Values estimated by a neural network for known or invented materials

With ML-r2SCAN, we obtain for CaSr4Au2O8 (space group I4/mmm) an electron mass (along c) of 1.8 m_e.
Calculations on Sc3Fe4BiO10 (space group C2/m, No. 12) with ML-r2SCAN+U yield an electron mass (along c) of 0.9 m_e.
Calculations on Rb2Pr4TiGe7O23 (space group P2_1, No. 4) with ML-r2SCAN yield an electron mass (along c) of 4 m_e.
With ML-r2SCAN+U, we obtain for HoMn2O5 (space group Pbam) an electron mass (along c) of 1.9 m_e.